Calculated results with some random noise added

Compound	Symmetry	System	Method	E(+1/0) − E_VBM [eV]
InGaZnO4	P2/m	Sn on Ga's site next to Zn on Ga's site, an ordered alloy	approximate HSE06	-0.14